Approximate values: calculated results with some random noise added.

In the approximate HSE description of a magnesium–zinc defect pair (Mg_{In}–Zn_{In}) in InP, the transition level above valence band (0/-2) is 0.4 eV.
Approximate r2SCAN+rVV10 with HSE06 band edges conduction offset (film less substrate) for a rhombohedral KLaO₂ (0001)/rhombohedral Sb₂TeSe₂ (0001) junction: 5.02 eV.
Estimated energy relative to the main interface site (in place of Si, in the third atomic layer of Si) for Bi in place of Ge or Si at the interface of Si0.5Ge0.5 on Si(110) (1.19×10¹⁴ per cm²) (remark: the alloy is an ordered stand-in) (approximate HSE): -0.01 eV.
For Bi3Tc on amorphous Al2O3 (remark: a learned potential made the glass), approximate r²SCAN gives the unrelaxed work of separation as about 0.8 J/m².
The approximate HSE number for the binding energy (positive if they attract) (Fermi level at the valence band's top) of a gold–sodium defect pair (Au_{Si}–Naᵢ) in Si is about 0.2 eV.
Q: What is the approximate HSE binding energy (positive if they attract) (between neutral defects) for a vacancy–hydrogen defect pair (V_{Si}–Hᵢ) in orthorhombic Si₂N₂O (Cmc2₁, #36) (remark: the host may rearrange around v_Si–H_i(0); v_Si–H_i(0) may not be converged; v_Si can rearrange into a lower defect)? A: about 5.3 eV.
The electron barrier that approximate r2SCAN+rVV10 with HSE06 band edges assigns to hexagonal WS₂ (0001) covered by cubic Fe₄N (111) (remark: this method failed a lab check: a barrier's change between two metals on one substrate) is 0.2 eV.
The approximate HSE result for the energy relative to the main interface site (as an interstitial, in the interface) of H as an interstitial at the interface of In0.25Ga0.75N on GaN(0001) (2.85×10¹⁴ per cm²) is -0.06 eV.
Density functional theory with approximate r²SCAN puts the unrelaxed work of separation for amorphous Al₂O₃ covered by crystalline WZrN₂, with 7 O/nm² at the interface (remark: a learned potential made the glass) at about 4.10 J/m².
System: interstitial silicon diffusion in monoclinic ordered Hf₀.₅Zr₀.₅O₂ (Pc, #7, ordered ferroelectric, charge state +4); functional: approximate r²SCAN; upper bound on the migration barrier (within the (0 1 0) plane): 2.06 eV.
The predicted segregation energy (from the interior of Ge) for Tl_Ge or Tl_Si at the Ge/Si(110) interface (impurity sheet density 0.8×10¹⁴ cm⁻²), using approximate r²SCAN, is 0.1 eV.
The approximate PBE0 number for the transition level above valence band (0/-2) of Y on Zr's site next to Y on Zr's site in monoclinic ZrO2 (P21/c) is 1.61 eV.
